crystal	space group	functional	Debye temperature from the mean phonon frequency [K]
ZnAl2F8	P2_12_12_1	ML-r²SCAN+U+rVV10	692
olivine-type TbNaGeO4	-	ML-r2SCAN meta-GGA	658